Rough figures, taken from calculations and perturbed at random

* SiC (F-43m), As migration by the vacancy mechanism, 3C, on Si's site, paired with a vacancy of Si, charge 0, unpaired electrons: 1: approximate HSE06 migration barrier (in all three dimensions) 4.71 eV
* GaAs, 0 state of diffusing C interstitials, zinc-blende, unpaired electrons: 2: approximate HSE06 (remark: The search reached its limit of time before it had tried every likely hop, so a lower path is likelier than usual; If the spin changes on the way, to 0 unpaired electrons, the barrier in r2SCAN could be as low as 0.86 eV; If the spin changes on the way, to 0 unpaired electrons, the barrier in HSE06 could be as low as 0.87 eV) rate-limiting migration barrier (in all three dimensions) 1.26 eV
* wurtzite ZnO, mobile interstitial Pt with charge 0: approximate HSE06 migration barrier (within the (0 0 1) plane) 1.6 eV